Surrogate-model predictions

SiC (F-43m), vacancy-mediated Sn_C (V_C partner) [-1], 3C; ML-predicted r2SCAN; activation energy for migration 5.79 eV
monoclinic ZrO2, C_O-V_O pair, q = +2; surrogate r2SCAN; long-range migration barrier 2.23 eV